These calculated values have been blurred a little, so none is exact.

The short answer is that the approximate r2SCAN meta-GGA pairing energy ((Sc_Hf–Sc_Hf)^• from Sc_Hf^× + Sc_Hf^•, energy cost of separating the pair) for Sc on Hf's site next to Sc on Hf's site in HfZrO4 (Pc, an ordered alloy) (remark: the host may rearrange around Sc_Hf–Sc_Hf(+1); the host may rearrange around Sc_Hf(+1)) is 0.33 eV.
For the ΔE for solute transfer (bulk GaAs → bulk Al0.5Ga0.5As) of silicon substituted for aluminum or gallium at the interface between Al0.5Ga0.5As and the GaAs(001) substrate (sheet concentration of 1.56×10¹⁴ atoms/cm²), approximate r2SCAN meta-GGA yields about 0.01 eV.
Method: approximate r2SCAN+rVV10 with HSE06 band edges; property: conduction-band offset (PbI2 minus PtSe2); structure: monolayer PbI2 stacked on monolayer PtSe2; value: -0.40 eV.
For Fdd2 Au2O3(100) on Fm-3m CdF2(111), approximate r2SCAN+rVV10 with HSE06 band edges gives the conduction-band offset (Au2O3 minus CdF2) as -0.78 eV.
For reference, the approximate r2SCAN+rVV10 with HSE06 band edges hole injection barrier for hexagonal Pd2Si(11-21)/orthorhombic Si2N2O(100) (remark: this method failed a lab check: a barrier's change between two metals on one substrate) is about 2.87 eV.
Density functional theory with approximate r2SCAN meta-GGA puts the upper limit on E_mig for 3D diffusion for Zn hopping between interstitial positions in orthorhombic yttrium fluoride (Pnma, q = +2) at about 2.47 eV.
If approximate r2SCAN meta-GGA is used for the Ge/Si(110) heterojunction, the resulting valence-band offset (Ge minus Si) is about 0.8 eV.
The approximate HSE06 hybrid DFT dopant segregation energy (interface minus Si bulk) for GaP on Si(001) with As incorporated on Si sites at the interface (sheet concentration of 1.69×10¹⁴ atoms/cm²) is about -0.09 eV.
Approximate r2SCAN meta-GGA puts the dopant segregation energy (interface minus Si bulk) for F_i at the Ge/Si(001) heterointerface (sheet concentration of 0.84×10¹⁴ atoms/cm²) at about -0.21 eV.
Modelling Ag_Zn-Sn_Zn in zinc oxide (ZnO) with approximate r2SCAN meta-GGA, one finds that the transition level ε(2+/1+) measured from the VBM is about -0.07 eV.
The table lists the approximate r2SCAN meta-GGA Arrhenius activation energy for diffusion for diffusion of Ni-site Ti via Ni vacancies in nickel (Ni) as 2.2 eV.
Note that the approximate PBE0 transition level ε(1+/0) measured from the VBM for V_Mg-H_i in magnesium oxide (MgO) is about 0.68 eV.
The value we adopt for the approximate HSE06 hybrid DFT transition level ε(4+/2+) measured down from the CBM of C on O's site in rutile SnO2 (P42/mnm) (remark: C_O(+4) may not be converged; the host may rearrange around C_O(+4)) is about 1.08 eV.
In the case of Sn substituting for Al, Ga or In at the In0.5Al0.5As/In0.5Ga0.5As(001) interface (sheet concentration of 1.44×10¹⁴ atoms/cm²), the interfacial segregation energy relative to bulk In0.5Ga0.5As from approximate HSE06 hybrid DFT is about 0.08 eV.
System: N_O-Y_Ti in anatase (titanium dioxide) (remark: N_O–Y_Ti(+6) may not be converged; N_O–Y_Ti(+4) has rearranged away from the named sites; N_O–Y_Ti(+4) may not be converged; the host may rearrange around N_O–Y_Ti(+4); the host may rearrange around N_O–Y_Ti(+6)); functional: approximate r2SCAN meta-GGA; transition level ε(6+/4+) measured from the VBM: 0.55 eV.
The value we adopt for the approximate r2SCAN meta-GGA intergranular segregation free energy of Be in Cu at 400 K is -0.5 eV.
If approximate r2SCAN meta-GGA is used for Al_C-Sn_C in cubic diamond (carbon), the resulting lowest total energy found for defects 2.52 Å apart minus that of the nearest pair in the -1 charge state is about -2.05 eV.
